Estimates, from a fitted model

For each compound: ML-estimated bandgap [eV]; ML-estimated mean atomic volume [Å³]
K2CdSn2S6: 2.51 27
GeS0.27Se0.73: 1.28 22
Rb$_{2}$FeHg$_{2}$Br$_{8}$ (rubidium iron mercury bromide): 2.49 33
Ca$_{3}$Co$_{1.8}$Fe$_{0.2}$O$_{6}$ (calcium cobalt iron oxide): 1.60 11.9
SiPb$_{2}$Se$_{3.6}$O$_{0.4}$: 1.64 27
Ta$_{0.1}$Nb$_{0.9}$F$_{5}$ (tantalum niobium fluoride): 6.13 14.9
Zn$_{3}$Mo$_{2}$Cl$_{2}$O$_{14}$: 4.00 14.5
SrDyTe$_{3}$Au: 1.25 30
Sb$_{2.19}$As$_{0.81}$S$_{2}$: 1.02 25
SrAg1.9V0.1Hg2O4: 2.15 16.9
CsK$_{0.5}$Na$_{1.5}$As (cesium potassium sodium arsenide): 0.70 32
V$_{0.1}$TePb$_{0.9}$: 0.33 32
BaZnGeTe$_{4}$: 1.11 34
Ti0.94Re0.06O2: 2.88 10.7
LiFeSi1.2Ge0.8O6: 2.72 10.6
Te$_{0.99}$Se$_{0.01}$: 0.35 34
La$_{0.9}$Ce$_{0.1}$Mg$_{3}$As$_{3}$ (lanthanum cerium magnesium arsenide): 0.82 24
Y$_{0.85}$Bi$_{0.15}$CuOSe: 2.01 16.6
Ca$_{6}$B$_{2}$SO$_{12}$: 6.01 12.8
CsTbSe2: 2.93 32
NbN$_{15}$ (niobium nitride): 4.29 16.4
Rb6La2Zn3Se7O30: 4.59 16.6
Eu$_{0.95}$Sr$_{0.05}$HgSnS$_{4}$: 2.13 25
Er$_{2}$HgSe$_{4}$ (erbium mercury selenide): 1.30 27
Mo0.17Hf0.83S2: 1.33 21
Zn$_{0.19}$Cd$_{0.81}$Se (zinc cadmium selenide): 1.81 27
Ga$_{2}$PtI$_{8}$ (gallium platinum iodide) (C2/m): 1.83 39
CaPdTe0.95Se0.05O6: 2.07 12.8
CuCr0.06Ir0.94PtSe4: 0.42 19.7
Sc$_{2}$Te$_{2}$H$_{2}$SO$_{11}$: 4.52 12.7
YHgPO: 1.42 18.4
PbZr$_{0.1}$Ti$_{0.9}$O$_{3}$ (lead zirconium titanium oxide): 3.71 13.0